Machine-learning estimates, not calculations

Calculations on substitutional calcium on the aluminum site next to chlorine at an interstitial site in sapphire (Al$_2$O$_3$) with ML-estimated HSE06 yield a binding energy (positive if they attract) (Ca_Al(-1) + Cl_i(-1) → Ca_Al–Cl_i(-2)) of 0.3 eV.
Calculations on a vacancy on the oxygen sublattice next to iron at an interstitial site in monoclinic HfO$_2$ [P2$_1$/c] with surrogate HSE06 yield a binding energy (positive if they attract) (v_O(+2) + Fe_i(+2) → v_O–Fe_i(+4)) of -0.33 eV.